Estimates, from a fitted model

Columns: ML-estimated a lattice parameter [angstroms]; ML-estimated temperature of fusion [K]
H<sub>12</sub>AuCa<sub>4</sub>N (P4/nmm, no. 129): 7.50 930
PrFe<sub>2</sub>Ge<sub>1.96</sub>Si<sub>0.04</sub> (I4/mmm, no. 139): 4.018 1600
B<sub>2</sub>As<sub>2</sub>Te<sub>2</sub>Se<sub>3</sub> (R-3m, no. 166): 7.09 710
Gd<sub>3</sub>Sn<sub>2</sub> (I4/mcm, no. 140): 9.10 1900
LaCuAs<sub>2</sub> (P4/nmm, no. 129): 4.083 1500
Zn<sub>1.08</sub>InCu<sub>1.92</sub>S<sub>4</sub> (F-43m, no. 216): 5.480 1300
LiPrTe<sub>2</sub> (R-3m, no. 166): 4.455 1500
Ca<sub>5</sub>P<sub>3</sub> (P6<sub>3</sub>/mcm, no. 193): 8.63 1700
W<sub>0.87</sub>Mo<sub>0.13</sub>B<sub>2</sub> (P6<sub>3</sub>/mmc, no. 194): 2.981 2500
GaSbAu2 (P63/mmc): 4.238 760
Pt<sub>2</sub>Se<sub>5</sub> (I4/mmm, no. 139): 4.686 1200
SmAgCdP<sub>2</sub> (P-3m1, no. 164): 4.243 1400
DyIrAsS<sub>0.1</sub>O<sub>0.9</sub> (P4/nmm, no. 129): 4.156 1900
K0.2Cs0.8CaF3 (Pm-3m): 4.843 1300
Rb<sub>3</sub>NaGeO<sub>4</sub> (I4<sub>1</sub>/a, no. 88): 10.40 1100
Cs2CaF6 (Fm-3m): 7.20 770
Yb0.03Lu0.97Se (Fm-3m): 6.075 2400
BaLa<sub>2</sub>Cu<sub>2</sub>O<sub>6</sub> (I4/mmm, no. 139): 3.969 1800
Fe<sub>0.868</sub>Si<sub>1.97</sub>Ge<sub>0.03</sub> (P4/mmm, no. 123): 3.883 1500
Ca<sub>2</sub>Si<sub>2</sub>MnO<sub>7</sub> (P-42<sub>1</sub>m, no. 113): 8.22 1600
As<sub>0.9</sub>P<sub>0.1</sub> (R-3m, no. 166): 5.089 840
LiTcS4 (I41/a): 7.31 870
NaZnGe<sub>11</sub>AsP<sub>2</sub> (P6<sub>1</sub>22, no. 178): 7.58 820
Cs<sub>0.03</sub>K<sub>1.97</sub>PdC<sub>2</sub> (P-3m1, no. 164): 5.129 1100